formula & method & remark & ΔE_form [eV per atom] \\
\hline
a-Mo47B46Sc7 & ML-r2SCAN & a learned potential made the glass & -0.2 \\
a-Hf0.74Si0.26O1.405N0.396 & ML-r2SCAN+rVV10 & a learned potential made the glass & -3.0 \\
amorphous Ta89Zn11 oxide & ML-r2SCAN+rVV10 & a learned potential made the glass & -2.9 \\
amorphous 51.6In2O3–38.7ZnO–9.7Al2O3 (mol%) & ML-r2SCAN+rVV10 & a learned potential made the glass & -1.9 \\
non-crystalline Si19.3La10Zr6.2B3.1O43N18.4 & ML-r2SCAN+rVV10 & a learned potential made the glass & -2.7 \\
amorphous Te13Ag64S23 & ML-r2SCAN+rVV10 & a learned potential made the glass & 0.0 \\
W55Al45 metallic glass & ML-r2SCAN & a learned potential made the glass & 0.2 \\
amorphous Al92Y8 oxide & ML-r2SCAN+rVV10 & a learned potential made the glass & -3.3 \\
amorphous 51.7In2O3–17.8Ga2O3–30.5SnO2 (mol%) & ML-r2SCAN+rVV10 & a learned potential made the glass & -1.8 \\
a-Si36B22Ti42 (ρ = 3.372 g/cm³) & ML-r2SCAN+rVV10 & a learned potential made the glass & 0.0 \\
Fe78B14Ge8 metallic glass & ML-r2SCAN & a learned potential made the glass & 0.0 \\
amorphous 63.2HfO2–14.9Ta2O5–21.8SnO2 (mol%) & ML-r2SCAN+rVV10 & a learned potential made the glass & -3.2 \\